Estimates, from a fitted model

# ML-estimated formation enthalpy per atom [eV/at.]; ML-estimated average atomic volume [Å³ per atom]; ML-estimated highest phonon frequency [THz]; ML-estimated point of fusion [K]
ReGe2 (space group I4/mmm) -0.02 15.03 7.85 1700
NF4N3 -0.45 15.62 46.0 110
ZrO(IO3)2 -1.3 15.47 25.8 1000
TiAl12 -0.15 17.05 10.5 1000
NaC8 0.04 10.57 47.6 1700
Fe₀.₉₇₅O₀.₀₂₅ -0.02 11.82 9.80 1700
trigonal PdNiSeO₆ (space group P312, #149) -0.8 10.81 22.5 1100
CeNaTl₂Cl₆ -2.0 29.8 7.54 830
Ce3In0.2Ho0.8O0.87 -1.2 26.6 8.59 1400
YSe3 -1.4 24.4 7.45 1300
PtCa₆O₈ -2.8 13.38 17.4 2200
AgRbSO₃ -1.4 17.64 28.6 790
Pt₃C 0.12 13.25 18.3 1500
RhIr₂.₈₆₁₆Al₀.₀₅₈₄ -0.01 14.00 6.95 2300
orthorhombic Mo₀.₈₁Pd₁.₁₉ (space group Pmma, #51) -0.09 14.73 7.28 1800
Fe₃Hf₃Na₂TeCl₂₄ -1.6 26.4 11.3 680